Estimates, from a fitted model

# ML-estimated band gap [eV]; ML-estimated bulk modulus [GPa]; ML-estimated highest phonon frequency [cm⁻¹]; ML-estimated melting temperature T_m [K]
La0.9Y0.1FeO3 2.2 171 660 1984
RbNa3SnS4 2.9 21.2 370 1012
TeO0.06F0.94 1.8 22.3 480 583
PrEr2.94In0.06S6 2.3 79 340 1873
CdS0.9Se0.1 2.3 60 300 1581
Mg0.3Cd0.7Se [F-43m, No. 216] 2.4 52 280 1407
F3 Li1 Sr1 11.0 79 400 1239
PbSi0.12Ge5.88Te10 0.66 26.6 310 751
Eu2ZnSn2S6O 2.0 46.2 510 1309
Ga3 K3 Mg2 Te8 1.7 19.8 280 1002
Ba0.7Eu0.001I1.299Cl 2.5 20.4 210 811
B1 Ca4 N4 S2 Sb1 2.7 67 1400 1514
CdBi2Se4 0.63 45.5 180 1040
O4 S4 Tb4 Ti1 1.0 101 590 1914
Cd6 Cs2 S7 2.5 36.5 320 1324
In2 O6 Zn1 3.2 160 770 1467
Sb2Se0.96S0.04Br2O11 3.6 32.1 920 711
B66 Sr1 1.3 197 1200 2355
Ag2Y4O7 3.7 122 610 1928
Co1 Ge2 O7 Sc1 3.2 138 890 1731
K2TaCu0.94Rb0.06Se4 2.3 17.6 300 1036
Pb0.4Co0.3Sr0.3Mo0.98Yb0.02O4 2.1 66 930 1295
Br1 Mg2 N1 3.7 78 500 1557
NiO0.94F0.06 3.8 188 480 2117